# Surrogate-model predictions for possibly hypothetical materials

When the (10-1) surface plane of ordered Mg1.5Zn0.5NbN3 (C2/m) is calculated with ML-DFT (r2SCAN), the E_surf is 1.08 J/m².

When ZrHf4C5 (R-3m) is calculated with ML-DFT (r2SCAN), the shear modulus is 188 GPa.

We ran ML-r2SCAN+rVV10 on the (0001) surface plane of NaLiNClO6 (P3) and found that its VBM depth below vacuum is 6.72 eV.

When the junction between In0.25Al0.4375Ga0.3125N and In0.125Al0.375Ga0.5N, (0001) orientation, at the in-plane lattice constant of In0.25Al0.125Ga0.625N is calculated with ML-HSE06 + SOC (remark: this method failed a lab check), the conduction band offset ΔE_c (positive if lower in In0.25Al0.4375Ga0.3125N) is 0.21 eV.

When the (11-20) surface plane of SnSb2Se (R3m) is calculated with ML-r2SCAN+rVV10, the E_surf is 0.47 J/m².

We ran ML-DFT (PBEsol) on the (100) surface of MgTi3N4 (Pm-3m) and found that its E_surf is 1.43 J/m².

When Co2MnO6 (P-1) is calculated with ML-r2SCAN+U, the optical dielectric constant is 8.1.

When IrSe2 (Pm) is calculated with ML-GW (G0W0@HSE06), the estimated energy band gap is 0.64 eV.

We ran ML-DFT (r2SCAN) on SiBAlON glass (23.7 at.% Si, 10.3 at.% B, 5.5 at.% Al, 39.3 at.% O and 21.2 at.% N) (remark: a learned potential made the glass) and found that its ε_s is 5.43.

We ran ML-r2SCAN+rVV10 with HSE06 band edges on C2/m NbAs2(20-1) on Fm-3m K2O(111) (remark: this method failed a lab check) and found that its Schottky barrier height for electrons is 2.47 eV.

We ran ML-RPBE on the (041) surface of YNiGe3 (Cmmm) and found that its RPBE ΔE_ads(*H) is 0.00 eV.

We ran ML-r2SCAN+rVV10 on YSb(100) (Fm-3m)/SrTiO3(100) (Pm-3m) (remark: this method failed a lab check) and found that its work of separation (WoS) is 1.09 J/m².